Machine-learning estimates, not calculations

C2/m TiO(20-1) on I4/mmm SnF4(001) | ML-estimated r2SCAN+rVV10 (remark: this method failed a lab check: work of separation) | interfacial work of separation: 1.78 J/m²